Surrogate-model predictions

- monoclinic Ga2O3, V_O vacancy beside K on the Ga site: estimated HSE06 (remark: shallow levels aren't counted) +2/+1 charge-state transition energy above the VBM 0.81 eV
- m-HfO2, interstitial H paired with an interstitial Be atom at nearest-neighbour distance: surrogate HSE06 (remark: shallow levels aren't counted) transition level for +3/+1 relative to the VBM 3.16 eV
- alpha-Al2O3 (R-3c), first-neighbour pair formed by Lu on the Al sublattice and the Fe-on-Al substitution: surrogate HSE06 (remark: shallow levels aren't counted) position of the +2/+1 level above the VBM 0.49 eV
- 4H-SiC, Mg at a site normally held by Si in the first coordination shell of Ag substituting for C: estimated HSE06 (remark: shallow levels aren't counted) E(0/-1) − E_VBM 1.44 eV
- α-quartz SiO2, H_i interstitial beside a vacant Si site: surrogate HSE06 (remark: shallow levels aren't counted) ε(0/-1) above the valence band maximum 3.12 eV